Calculated results with some random noise added

At the approximate HSE06 level, Zr on Hf's site next to interstitial F in monoclinic HfO2 (P21/c) (remark: the host may rearrange around Zr_Hf–F_i(0); Zr_Hf–F_i can rearrange into a lower defect) shows an acceptor ionization energy (0/-1) of 1.23 eV.

According to approximate HSE06, the (Ti_Hf–Sr_Hf) defect complex in ordered Hf₀.₅Zr₀.₅O₂ (No. 7) (an ordered alloy) has a (-3/-4) transition level above the valence band of 5.37 eV.

At the approximate HSE06 level, the (Y_Zr–Ge_Zr) defect complex in monoclinic ZrO₂ (No. 14) (remark: the host may rearrange around Ge_Zr–Y_Zr(+1)) shows a (+1/0) donor level above the valence band of 0.23 eV.

At the approximate HSE06 level, the (Sn_Si–Al_Si) defect complex in diamond cubic Si (No. 227) (remark: Al_Si–Sn_Si(+1) may not be converged; Al_Si–Sn_Si(0) may not be converged; at or just beyond a band edge in HSE06) shows a (+1/0) donor level above the valence band of -0.63 eV.

According to approximate HSE06, the (Mg_Si–B_Si) defect complex in 4H-SiC (remark: B_Si–Mg_Si can rearrange into a lower defect) has an acceptor ionization energy (0/-1) of 0.77 eV.

According to approximate HSE06, Si on Al's site next to Zr on Al's site in alpha-Al2O3 (R-3c) has a (+2/0) transition level above the valence band of 5.47 eV.